Crystal, Space group, Theory, Double refraction at long wavelengths
ordered Cd0.5Zn0.5S, Pmn2_1, ML-r2SCAN shifted to the HSE06 gap, 0.0269
Cs2ScInBr6, P21/c, ML-r2SCAN+rVV10 shifted to the HSE06 gap, 0.0225
Cs2ReI2Br4, I4/m, ML-r2SCAN+rVV10 shifted to the HSE06 gap, 0.112
ordered Rb1.5Li0.5CoI4, P-3m1, ML-r2SCAN+U+rVV10 shifted to the HSE06 gap, 0.036